Please note that all values here are machine-learned estimates of the indicated method's results, not actual calculations or measurements. Some random noise has been added.

Applied to the Au(001)-on-NaCl(001) interface carrying 7.7e14 phosphorus atoms per square centimetre (remark: not checked against measurements), ML-r²SCAN gives the film-substrate work of separation (including relaxation, with the impurity remaining on the surface where it is more stable) as 0.1 J m-2.
With ML-r2SCAN+rVV10, the relaxed work of separation (impurity left on the energetically preferred surface) for the W(110)/TiSi-terminated Ti5Si3(10-11) junction incorporating sulfur at 3/4 monolayer coverage (remark: this method has passed no lab check, and failed one on pairs that react) is 2.34 J m-2.
For VN(110) covered first with an amount of oxygen equivalent to 0.58 ML and then with Cr(110) (remark: not checked against measurements), the impurity-modified work of separation expected from ML-r²SCAN is 1.57 J m-2.
Turning to the CoAl(110)/baddeleyite-type ZrO2(-111) stack with 12.8 aluminum atoms per square nanometre between the layers (remark: this method failed a lab check: a work of adhesion's change between two substrates), the ML-r2SCAN+rVV10 work of separation amounts to 1.20 J m-2.
The work of adhesion (energy per area to part the interface into relaxed surfaces, leaving the impurity where the energy is lower) for the Bi(0001)-on-Mo-terminated SrMoO3(001) interface carrying 2.7 atoms/nm² of oxygen (remark: this method has passed no lab check, and failed one on pairs that react), according to ML-r2SCAN+rVV10, is 0.49 J m-2.
The work of separation (relaxed, with the impurity staying on whichever surface gives the lower energy) that ML-r²SCAN assigns to MoO2(-101) coated with Pd(111), with magnesium impurities at 9.9e14 cm⁻² at the boundary (remark: not checked against measurements) is about 1.6 J m-2.
If you need the impurity-modified work of separation for a film of Rh(111) on LiNbO3(11-20) with 3.3 atoms/nm² of sulfur at the interface (remark: this method failed a lab check: a work of adhesion's change between two substrates), ML-r2SCAN+rVV10 gives about 0.5 J m-2.
ML-r²SCAN puts the relaxed separation work for the Cd(0001)/MoSi2(110) stack with boron impurities at 7.6e14 cm⁻² between the layers (remark: not checked against measurements) at 1.4 J m-2.
ML-r2SCAN+rVV10 | the RuAl(110)-on-Y-terminated YB2(11-21) interface carrying 2.8e14 atoms/cm² of sulfur (remark: this method has passed no lab check, and failed one on pairs that react) | relaxed work of separation (impurity left on the energetically preferred surface) | 1.6 J m-2
Within the ML-r²SCAN approximation, the relaxed separation work for the Pt3Sn(111)/O-terminated PdCoO2(0001) interface with carbon at 2/3 monolayer coverage (remark: not checked against measurements) takes the value about 1.9 J m-2.
The ML-r2SCAN+rVV10 number for the relaxed separation work (lower of the values for leaving the impurity on the film or on the substrate) of baddeleyite-type HfO2(-111) covered first with 13.7 atoms of carbon per square nanometre and then with Rh(001) (remark: this method failed a lab check: a work of adhesion's change between two substrates) is 0.5 J m-2.
